Estimates, from a fitted model

Columns: ML-estimated highest optical mode frequency [cm⁻¹]; ML-estimated enthalpy of formation ΔH_f [eV per atom]; ML-estimated Young's modulus [gigapascals]; ML-estimated thermal conductivity λ [W/(m K)]; ML-estimated Debye θ [K]
Rb2MnH9 = 1960, -0.11, 23, 1.73, 250
AgO2 = 725, 0.08, 90, 13.6, 310
Na0.92K0.08VSi2O6 = 1060, -2.89, 160, 5.5, 600
Eu0.96Cu0.04O = 254, -3.11, 130, 2.30, 340
Ho3Ge4Ag4 = 231, -0.56, 130, 16.4, 290
K2La2C3O10 = 1435, -2.52, 70, 1.69, 370
AuGe7 = 238, 0.04, 80, 15.5, 260
Cs2AgAlF6 = 582, -3.06, 49, 0.87, 240
HfAlS = 404, -1.18, 170, 16.7, 350
BaGe0.85Si0.15 = 283, -0.65, 49, 0.79, 190
RbB = 882, 0.12, 18, 10.7, 170
NaAl3Se2O6F6 = 900, -2.70, 90, 2.14, 430
NiGeO3 [R3c] = 751, -1.71, 270, 10.3, 630
RbCuAsO4 = 904, -1.54, 54, 2.46, 290
HfTm0.6825C0.2275 = 400, -0.34, 110, 9.2, 230
MoAs = 298, -0.33, 270, 31.9, 440